* Sc4Zr3O12 in P-1: ML-r2SCAN shifted to the HSE06 gap direct absorption at 589 nm 0.0 per μm
* tetragonal Cs2Mg2BiP in P4mm: ML-r2SCAN+rVV10 shifted to the HSE06 gap direct absorption at 589 nm 4.2 per μm
* Sr3Ga2P4 in C2/c: ML-r2SCAN shifted to the HSE06 gap direct absorption at 589 nm 0.4 per μm
* Gd2Cr3S12 in P-1: ML-r2SCAN shifted to the HSE06 gap direct absorption at 589 nm 8.6 per μm
* rhombohedral Cs6Rb6Mg3ZnP8 in R-3m: ML-r2SCAN+rVV10 shifted to the HSE06 gap direct absorption at 589 nm 0.9 per μm
* rhombohedral Na2NpI6 in R-3: ML-r2SCAN+rVV10 shifted to the HSE06 gap direct absorption at 589 nm 0.0 per μm
* orthorhombic K2Li14Zr3O14 in Immm: ML-r2SCAN shifted to the HSE06 gap direct absorption at 589 nm 0.0 per μm
* CsNaSb in C2/m: ML-r2SCAN+rVV10 shifted to the HSE06 gap direct absorption at 589 nm 14.2 per μm
* monoclinic SbGaO3 in P21/c: ML-r2SCAN+rVV10 shifted to the HSE06 gap direct absorption at 589 nm 0.0 per μm
* trigonal Ba3Al3NbSi2O14 in P321: ML-r2SCAN shifted to the HSE06 gap direct absorption at 589 nm 0.0 per μm
* monoclinic SrAg5Sn2PoF13 in P21/c: ML-r2SCAN+rVV10 shifted to the HSE06 gap direct absorption at 589 nm 0.0 per μm
* CdSbO2I in P21/m: ML-r2SCAN shifted to the HSE06 gap direct absorption at 589 nm 0.0 per μm
* monoclinic Na5In4Ag15Se12S4 in P21/m: ML-r2SCAN shifted to the HSE06 gap direct absorption at 589 nm 6.3 per μm
* TcTa(PO4)3 in Aea2: ML-r2SCAN shifted to the HSE06 gap direct absorption at 589 nm 0.0 per μm
* triclinic Cs4Ca3CdPb4F24 in P-1: ML-r2SCAN shifted to the HSE06 gap direct absorption at 589 nm 0.0 per μm
* monoclinic AlSeS3 in P21/c: ML-r2SCAN+rVV10 shifted to the HSE06 gap direct absorption at 589 nm 3.7 per μm
* Fe2CuAgBr6Cl2 in P21: ML-r2SCAN+U+rVV10 shifted to the HSE06 gap direct absorption at 589 nm 2.6 per μm
* NaCa3AsO6 in R-3c: ML-r2SCAN shifted to the HSE06 gap direct absorption at 589 nm 0.0 per μm
* monoclinic WRe3ON7H4 in Pm: ML-r2SCAN shifted to the HSE06 gap direct absorption at 589 nm 2.2 per μm
* trigonal Fr3Sb2Br9 in P-3m1: ML-r2SCAN+rVV10 shifted to the HSE06 gap direct absorption at 589 nm 0.0 per μm
* KPrSnS4 in P21: ML-r2SCAN+rVV10 shifted to the HSE06 gap direct absorption at 589 nm 0.0 per μm
* C8H8HgN2O6 in P21/c: ML-r2SCAN+rVV10 shifted to the HSE06 gap direct absorption at 589 nm 0.0 per μm
* monoclinic Hg2O(SO4) in C2/m: ML-r2SCAN shifted to the HSE06 gap direct absorption at 589 nm 0.0 per μm
* monoclinic C14H10O4S2 in C2/c: ML-r2SCAN+rVV10 shifted to the HSE06 gap direct absorption at 589 nm 0.0 per μm
* trigonal Cs3Zn2CoF9 in P3m1: ML-r2SCAN+U shifted to the HSE06 gap direct absorption at 589 nm 0.0 per μm
* orthorhombic Li4MgN3H3 in Imm2: ML-r2SCAN shifted to the HSE06 gap direct absorption at 589 nm 0.0 per μm
* NaTl2BiBr6 in P-1: ML-r2SCAN+U+rVV10 shifted to the HSE06 gap direct absorption at 589 nm 0.0 per μm
* triclinic Ag4SnGe3Br8Cl4 in P-1: ML-r2SCAN+rVV10 shifted to the HSE06 gap direct absorption at 589 nm 0.0 per μm
* orthorhombic K2AgTlBr4 in Cmcm: ML-r2SCAN+rVV10 shifted to the HSE06 gap direct absorption at 589 nm 0.0 per μm
* orthorhombic Cs2MoO4 in Pnma: ML-r2SCAN shifted to the HSE06 gap direct absorption at 589 nm 0.0 per μm
* rhombohedral LaScTe2S in R-3m: ML-r2SCAN+rVV10 shifted to the HSE06 gap direct absorption at 589 nm 6.6 per μm
* CsLiBrCl in Cmcm: ML-r2SCAN+rVV10 shifted to the HSE06 gap direct absorption at 589 nm 0.0 per μm